Q: What does ML-r2SCAN and r2SCAN+rVV10 give for YSiTe$_{3}$ (No. 14)?
A: The highest longitudinal-optic (LO) polar mode frequency is 404 cm⁻¹.

Q: What does ML-r2SCAN + SOC give for the sodium magnesium antimonide NaMgSb (No. 129)?
A: The conduction-band spin splitting is 0.0 meV.